# Machine-learning estimates (not calculations)

Q: What does ML-r2SCAN give for monoclinic Mn2Mg3Si [P21]?
A: The E_form is -0.06 eV atom⁻¹.

Q: What does ML-r2SCAN give for tetragonal Li3Zn4VS8 [P-4] (at a temperature of 300 K)?
A: The monoisotopic lattice thermal conductivity is 7.0 W m-1 K-1.

Q: What does ML-r2SCAN+rVV10 give for the (0001) surface of hexagonal BaSe [P63/mmc]?
A: The surface energy σ is 0.64 J/m².

Task: estimate the ML-r2SCAN result for the (1 0 0) surface of orthorhombic YNi4Ge [Cmmm].
Answer: electron work function 4.16 eV

Task: estimate the ML-r2SCAN+rVV10 result for Na(110) bonded to B-type pentoxide-type Ta2O5(110) (remark: this method failed a lab check).
Answer: interfacial work of separation 1.17 J/m²

Q: What does ML-r2SCAN give for a neutral La vacancy (VLa) in orthorhombic La2Cu5Ge3 [Ibam] (μ_La at the La-rich limit)?
A: The energy of formation is 4.30 eV.

Task: estimate the ML-r2SCAN result for the H-terminated diamond(100)–V3Pt interface.
Answer: areal energy density of the interface 2.84 J/m²

Q: What does ML-r2SCAN give for the (10-11) surface of rhombohedral Pa6Fe7 [R-3m]?
A: The electron work function is 3.31 eV.

Task: estimate the ML-r2SCAN+rVV10 result for the Rh(110)–single-layer MoSSe (S side down) interface.
Answer: unrelaxed work of separation W_sep 1.83 J/m²

Task: estimate the ML-HSE06 result for interstitial H in HfV2O7 [Pa-3] (remark: further charges may be stable).
Answer: (+/0) CTL above the VBM 3.01 eV

Q: What does an ML model of a dielectric-dependent hybrid + spin-orbit coupling give for the β-Al0.75Ga1.25O3/β-Al0.5In0.25Ga1.25O3 interface, strained to β-Ga2O3 (−201) (remark: this method failed a lab check)?
A: The electron barrier from β-Al0.75Ga1.25O3 into β-Al0.5In0.25Ga1.25O3 is -0.30 eV.

Q: What does ML-r2SCAN give for rhombohedral Rb2Na2Sr2LiIn3F18 [R3]?
A: The predicted band gap is 6.05 eV.

Q: What does ML-r2SCAN give for orthorhombic Ba2MnTe3 [Pnma]?
A: The bulk modulus B0 is 30.8 GPa.

Task: estimate the ML-HSE06 + spin-orbit coupling result for the In0.3125Ga0.6875As0.0625Sb0.9375/In0.25Al0.5625Ga0.1875As0.5Sb0.5 interface, strained to GaSb (001) (remark: this method failed a lab check).
Answer: electron barrier from In0.3125Ga0.6875As0.0625Sb0.9375 into In0.25Al0.5625Ga0.1875As0.5Sb0.5 0.23 eV

Q: What does ML-r2SCAN+rVV10 give for triclinic SbAs3Se6 [P-1]?
A: The shear modulus G is 9.4 GPa.

Q: What does ML-r2SCAN+rVV10 give for tetragonal PuNI [P4/nmm]?
A: The intraband plasma frequency is 0.83 eV.

Task: estimate the ML model of a dielectric-dependent hybrid + spin-orbit coupling result for the β-Al0.5Ga1.5O3/β-Al0.25In0.25Ga1.5O3 interface, strained to β-Al1.25Ga0.75O3 (001) (remark: this method failed a lab check).
Answer: electron barrier from β-Al0.5Ga1.5O3 into β-Al0.25In0.25Ga1.5O3 -0.48 eV

Q: What does ML-r2SCAN+rVV10 give for Bi(0001) on Li-ended LiAlO2(101) (γ-LiAlO2 structure) (remark: this method failed a lab check)?
A: The interfacial work of separation is 0.25 J/m².

Q: What does ML-r2SCAN give for amorphous Si0.56Ti0.44O2 (remark: a learned potential made the glass)?
A: The predicted electronic band gap taking tail states into account is 3.27 eV.

Task: estimate the ML-r2SCAN+rVV10 result for a bilayer of GaSiSe (remark: this method failed a lab check).
Answer: work of adhesion 0.249 J/m²

Q: What does ML-r2SCAN give for the CdSe(0001)–NiZn interface?
A: The areal energy density of the interface is 0.67 J/m².

Q: What does ML-r2SCAN give for Nb8AuIn2 [P2/m]?
A: The intraband plasma frequency is 3.04 eV.

Task: estimate the ML-r2SCAN+rVV10 result for triclinic C30H24O4P2 [P-1].
Answer: CBM effective mass 5.8 m0

Task: estimate the ML-r2SCAN+U+rVV10 result for Pb3SBr4Cl3 [Cm].
Answer: E_form -0.85 eV atom⁻¹